# Surrogate-model predictions

Q: What does ML-r2SCAN+rVV10 give for the (011) surface of Se2CaS4 (space group Imma)?
A: The surface energy σ is 0.27 J/m².